PdAl₄In (I4/mcm) was studied in ML-DFT-PBEsol, where its predicted band-gap energy equals 0.0 eV.
amorphous SiAsTeSe (atomic ratio Si:As:Te:Se = 6:4:80:10) was studied in an ML model of a learned potential, where its mass density equals 5.4 g/cc.
Within ML-r²SCAN on a learned potential's paths, vacancy-mediated Ba self-diffusion in Ba₂MgO₃ (Immm) (ion charge: 2, path: the easiest) is found to have a migration energy ΔEm of 1.3 eV.
A neutral Sc vacancy in LaScZn4Ge4 (C2/c) (Sc-rich) was studied in ML-DFT-r2SCAN, where its ΔEf equals 2.6 eV.
Within ML-DFT-r2SCAN, the CrSi/InP(110) contact is found to have an interfacial energy per unit area (γ_int) of 1.7 J m⁻².
Within ML-DFT-r2SCAN, a (110)-oriented surface of FeSi-type PdGa is found to have a specific surface energy of 1.4 J m⁻².
Within ML-r²SCAN+rVV10, amorphous Zr–Bi–Si–O–N (21.2 at.% Zr, 10.2 at.% Bi, 7.9 at.% Si, 35.2 at.% O and 25.5 at.% N) (remark: a learned potential made the glass) is found to have an E_form of -2.2 eV atom⁻¹.
CoPd2Rh2IrPt4 (P4mm) was studied in ML-DFT-PBEsol, where its bulk elastic modulus equals 269 GPa.
A (103)-oriented surface of LaZrCo₁₀ (Pmmm) was studied in ML-DFT (LDA), where its specific surface energy equals 2.3 J m⁻².
Within ML-r²SCAN+rVV10 with HSE06 band edges, cubic BeS(110) on a cubic Xe(110) substrate is found to have a VBM of BeS relative to Xe of 1.0 eV.
Within ML-r²SCAN+rVV10, C₁₄Li₁₅Sb₅S (P4₃32) is found to have an effective mass of electrons of 0.9 m₀.
La3Sc2Ga4 (C2/m) was studied in ML-DFT-r2SCAN, where its formation energy equals -0.6 eV atom⁻¹.